{"compound": "V₂Ni₄Bi₆Pd₆Pt₅", "space_group": "Pmm2", "method": "ML-DFT-r2SCAN", "free-carrier plasma frequency [eV]": 2.81}
{"compound": "DyPtGe", "space_group": "Pnma", "system": "neutral Pt vacancy, Pt-rich", "method": "ML-DFT-r2SCAN", "E_form [eV]": 2.67}
{"compound": "Eu₃Ag₂", "space_group": "P4/mbm", "method": "ML-r²SCAN, quasi-harmonic to first order", "r²SCAN orientation-averaged coefficient of linear thermal expansion at 300 K [ppm/°C]": 18.0}
{"compound": "junction between NaTa₀.₂₅Sb₀.₇₅O₃ and KNbO₃, pseudomorphic on KTaO₃(001)", "method": "an ML model of a dielectric-dependent hybrid + SOC", "remark": "this method failed a lab check", "VBO (NaTa₀.₂₅Sb₀.₇₅O₃ − KNbO₃) [eV]": -0.49}
{"compound": "HgZnAsCl", "space_group": "Pna21", "method": "ML-DFT-r2SCAN", "mh* [m₀]": 0.67}
{"compound": "Re(0001) on HfSi(111) (FeB structure)", "method": "ML-r²SCAN+rVV10", "remark": "this method failed a lab check", "interfacial work of separation [J m⁻²]": 4.22}
{"compound": "C₁₁H₁₄N₂O₆Se", "space_group": "P2₁", "method": "ML-r²SCAN+rVV10", "ΔHf [eV atom⁻¹]": -0.36}
{"compound": "Ba₂CrBr₄", "space_group": "P2₁/m", "system": "at 300 K", "method": "ML-r²SCAN+rVV10", "isotope-pure lattice thermal conductivity (LTC) [W/m-K]": 0.61}
{"compound": "Li₂Pr₂MgAs₄", "space_group": "P4/mmm", "method": "ML-r²SCAN+rVV10", "free-carrier plasma frequency [eV]": 3.94}
{"compound": "InZr3N5", "space_group": "P63/mmc", "system": "Fe on Zr's site", "method": "ML-DD-RSH-CAM", "remark": "further charges may be stable", "acceptor ionization energy (−1/0) [eV]": 0.58}
{"compound": "NiS(11-20)/ScAl₃N₄(010) [wurtzite (11-20)] interface", "method": "ML-r²SCAN+rVV10", "remark": "this method failed a lab check", "interfacial work of separation [J m⁻²]": 1.35}
{"compound": "MgSn₂WO₆", "space_group": "R3", "method": "ML-DFT-HSE06", "electronic dielectric constant": 4.92}
{"compound": "BaMg(CO3)2", "space_group": "Cm", "system": "(31-1) surface", "method": "ML-r²SCAN+rVV10", "surface energy [J m⁻²]": 0.68}
{"compound": "HfSn contact on ZnS(001)", "method": "ML-r²SCAN with HSE06 band edges", "remark": "this method failed a lab check", "electron barrier height [eV]": 1.01}
{"compound": "Al3Sc on amorphous ZrO2", "method": "ML-DFT-r2SCAN", "remark": "a learned potential made the glass; this method failed a lab check", "eWF [eV]": 3.70}
{"compound": "TaN(10-10) [P-6m2]/PbF₄(001) stack", "method": "ML-r²SCAN+rVV10 with HSE06 band edges", "remark": "this method failed a lab check", "electron barrier height [eV]": -0.03}
{"compound": "Ni₂BiS₄", "space_group": "Cm", "method": "ML-DFT-r2SCAN", "shear modulus μ [GPa]": 29.0}
{"compound": "SrO(100)/Bi₂O₂Se(101) heterojunction", "method": "ML-r²SCAN+rVV10 with HSE06 band edges", "VBO (SrO − Bi₂O₂Se) [eV]": -1.08}
{"compound": "non-crystalline ZrO₂-Al₂O₃ (molar ratio 76.5:23.5)", "method": "ML-DFT-r2SCAN", "remark": "a learned potential made the glass", "low-frequency dielectric constant": 18.2}
{"compound": "Nb₂VAg₁₂", "space_group": "P6/mmm", "method": "ML-DFT-r2SCAN", "shear modulus μ [GPa]": 37.4}
{"compound": "non-crystalline Si₀.₄Mg₀.₃₆Ta₀.₂₄O₁.₀₃N₀.₄₉", "method": "ML-DFT-HSE06", "remark": "a learned potential made the glass", "predicted Eg (with band tails) [eV]": 3.79}
{"compound": "Bi₃AlO₆ (001) surface", "space_group": "P2₁", "method": "ML-DFT-r2SCAN", "surface energy [J m⁻²]": 0.46}
{"compound": "Hf₃Si₄AsTe", "space_group": "I4/mmm", "method": "ML-DFT-r2SCAN", "resistivity ρ at 300 K [uOhm cm]": 15.2}
{"compound": "La₃Al₆SbTe₁₅ (010) surface", "space_group": "Cm", "method": "ML-DFT-r2SCAN", "valence band maximum below the vacuum level [eV]": 5.34}